Rough figures, taken from calculations and perturbed at random.

Within the approximate r²SCAN approximation, the segregation energy from bulk GaAs for the hydrogen interstitial at the interface between AlAs and the GaAs(001) substrate (2D concentration of 1.56×10¹⁴ atoms per cm²) (remark: a nearly equal site gives another shift) takes the value -0.08 eV.
In this work, the segregation energy E_seg from the bulk for S for Ge in plane 4 (site 3, with 1 Ge and 3 Si as neighbours) at a contact of amorphous Ti0.33(Si,Ge)0.67 on Si0.5Ge0.5, sample 4 at the approximate HSE06 + SOC level is -0.8 eV.
The approximate r²SCAN value of the E_seg (from bulk Si) for the Si0.5Ge0.5/Si(001) heterostructure with an interfacial Ge or Si atom replaced by P (2D concentration of 0.84×10¹⁴ atoms per cm²) (remark: the alloy is an ordered stand-in) is about -0.02 eV.
Using approximate dielectric-dependent hybrid + SOC, we find that the band offset VBM(NaTaO3) − VBM(KTaO3) for the NaTaO3/KTaO3 heterojunction (substrate: AgTa0.75Nb0.25O3(001)) is -0.06 eV.
For N on O's site next to Sn on Ga's site in β-Ga2O3 (C2/m), the complex binding energy (N_O^0 + Sn_Ga^+ -> (N_O-Sn_Ga)^+, positive = bound) at the approximate PBE0 level of theory is about -0.13 eV.
For the Ge/Si(110) heterojunction with Tl on an interfacial Ge or Si site (2D concentration of 1.59×10¹⁴ atoms per cm²), the impurity energy in bulk germanium relative to bulk silicon expected from approximate r²SCAN is -0.4 eV.
In the approximate HSE06 + SOC description of the Hg0.125Cd0.875S0.125Te0.875/Zn0.0625Cd0.9375Se0.125Te0.875 heterojunction (substrate: CdTe(110)), the band offset CBM(Zn0.0625Cd0.9375Se0.125Te0.875) − CBM(Hg0.125Cd0.875S0.125Te0.875) is 0.14 eV.
For a system consisting of Cd on In's site next to Cd on In's site in zinc-blende InP (F-43m), the approximate r²SCAN (−/2−) charge transition level above the VBM is -0.5 eV.
Turning to Fm-3m Mg2Si(111) on C2/m As2Te3(001), the approximate r²SCAN+rVV10 with HSE06 band edges band offset VBM(Mg2Si) − VBM(As2Te3) amounts to about 0.46 eV.
The predicted segregation energy from bulk Si0.75Ge0.25 for Se in place of Ge or Si at the interface of Si on Si0.75Ge0.25(001) (1.66×10¹⁴ per cm²) (remark: the alloy is an ordered stand-in), using approximate r²SCAN, is 0.01 eV.
At the approximate r²SCAN+rVV10 with HSE06 band edges level, the band offset CBM(ZnWO4) − CBM(Ba2ZnAs2) for P2/c ZnWO4(010) on Ibam Ba2ZnAs2(010) is about 0.7 eV.
For silver-vacancy-assisted migration of silver-site niobium in Ag, approximate r²SCAN gives the activation energy for diffusion as 2.07 eV.
Entry for a nitrogen-on-oxygen substitution next to a magnesium-on-hafnium substitution in ferroelectric orthorhombic HfO2: approximate r²SCAN E(d = 4.18 Å) − E(nearest pair) for q = -3 (lowest found) = about -0.53 eV.
We report the approximate r²SCAN+rVV10 work of separation for P63mc BeO(10-10) on Cmc21 Ge2ON2(010) as 1.2 J m⁻².
For the complex binding energy (Hf_Si^0 + Hf_Si^0 -> (Hf_Si-Hf_Si)^0, positive = bound) of Hf on Si's site next to Hf on Si's site in alpha-quartz SiO2 (P3221), approximate r²SCAN yields -0.2 eV.
